The (31-1) surface of Y2Mn2C3 (C2/m) was studied in ML-r2SCAN+rVV10, where its work function equals 3.41 eV.
a (001)-oriented Zr₂Yb₃Si₄ surface (P2₁/c) was studied in ML-r²SCAN, where its work function equals 3.19 eV.
The (001) surface of Sr4ThCO4 (I4/mmm) was studied in ML-r2SCAN+rVV10, where its work function equals 2.12 eV.
Within ML-r²SCAN, the (010) surface of Sc5SiTe5 (Cm) is found to have a work function of 3.98 eV.